Estimated by a model fitted to DFT

surrogate r2SCAN+rVV10 predicts that La(111) on HfO2(001) (baddeleyite structure) (remark: this method failed a lab check: a work of adhesion's change between two substrates) has a work of separation (WoS) of 2 J m⁻².

surrogate r2SCAN+rVV10 gives the Ba(110)/wolframite-type InTaO4(−111) interface (remark: this method failed a lab check: a work of adhesion's change between two substrates) a work of separation (WoS) of 2.4 J m⁻².

surrogate r2SCAN+rVV10 predicts that the LaRu2(100)/YB2(11-20) interface has a work of interfacial separation of 3.5 J m⁻².

surrogate r2SCAN+rVV10 predicts that the SrNb4O6(001)/Y5Ge3(10-10) interface has a work of interfacial separation of 2.2 J m⁻².

surrogate r2SCAN+rVV10 predicts that Fd-3m ZrMo2(100) on P21/m ZrTe3(001) has a work of interfacial separation of 2.5 J m⁻².

surrogate r2SCAN+rVV10 gives Pm-3m MgAg(100) on R-3m PtTe(0001) a work of interfacial separation of 1.2 J m⁻².

surrogate r2SCAN+rVV10 predicts that the ThTe(111)/Mg2PN3(100) interface (remark: this method failed a lab check: work of separation) has a work of interfacial separation of 1.5 J m⁻².

surrogate r2SCAN+rVV10 gives the TiSi2(010) (Cmcm)/NbGa3(101) interface a work of interfacial separation of 3.2 J m⁻².

surrogate r2SCAN+rVV10 gives the HfSiS(001)/InSe(0001) (P6_3/mmc) interface (remark: this method failed a lab check: work of separation) a work of interfacial separation of 0.3 J m⁻².

surrogate r2SCAN+rVV10 gives the BaZrO3(110)/Ba3MgNb2O9(11-20) interface a work of interfacial separation of 2.4 J m⁻².

surrogate r2SCAN+rVV10 predicts that the Cd(0001)/HfO2(210) (polar orthorhombic hafnia type) interface (remark: this method failed a lab check: a work of adhesion's change between two substrates) has a work of separation (WoS) of 0.7 J m⁻².

surrogate r2SCAN+rVV10 predicts that the Nb3Pt(100)/Cr3C(011) interface has a work of interfacial separation of 5.2 J m⁻².

surrogate r2SCAN+rVV10 gives the NdZn(110)/Nb3Sn(100) interface a work of interfacial separation of 2.8 J m⁻².

surrogate r2SCAN+rVV10 predicts that the CdZnTe2(001) [zincblende (100)]/B6P(10-11) interface has a work of interfacial separation of 1.1 J m⁻².

surrogate r2SCAN+rVV10 predicts that I4/mmm In(110) on I4/mcm Zr2Ni(101) has a work of interfacial separation of 2.6 J m⁻².

surrogate r2SCAN+rVV10 gives the Cu3Au(100)/Zr5Al3C(10-10) interface a work of interfacial separation of 3.6 J m⁻².